Lu<sub>2</sub>OCl<sub>4</sub> [P4<sub>2</sub>/n, tetragonal] by ML-r2SCANh => optical dielectric constant 3.37
CaPd<sub>2</sub>S<sub>4</sub> [P-43m, cubic] by ML-r2SCANh => optical dielectric constant 9.2
LiNiTa<sub>2</sub>O<sub>6</sub>(OH) [Ama2, orthorhombic] by ML-DFT-HSE06 => optical dielectric constant 4.28
rhombohedral F21 H24 N6 Ru1 Zn6 [R-3] by ML-DFT-r2SCAN => optical dielectric constant calculated with r2SCAN 2.54
hexagonal potassium hexafluorogermanate [P6<sub>3</sub>mc, hexagonal] by ML-DFT-r2SCAN => optical dielectric constant 1.97
Ga<sub>2</sub>Cu<sub>8</sub>Ir<sub>3</sub>ClO<sub>11</sub> [Cc, monoclinic] by ML-DFT-r2SCAN => optical dielectric constant calculated with r2SCAN 8.1
Li<sub>2</sub>Sn<sub>2</sub>Se<sub>5</sub> [C2/c, monoclinic] by ML-r2SCAN and r2SCAN+rVV10 => optical dielectric constant 7.64
Cu2MgGeSeS3 [Cm] by ML-DFT-HSE06 => optical dielectric constant 6.36
TlK2Mn2F7 [I4/mmm] by ML-r2SCAN+U and HSE06 => optical dielectric constant 2.39
RbSrBr<sub>3</sub> [Pm-3m, cubic] by ML-DFT-HSE06 => optical dielectric constant 2.66
CsGa<sub>2</sub>I<sub>7</sub> [Pmn2<sub>1</sub>, orthorhombic] by ML-DFT-r2SCAN => optical dielectric constant calculated with r2SCAN 3.81
Ca2Lu4ZnH8O13 [P21] by ML-DFT-r2SCAN => optical dielectric constant 3.31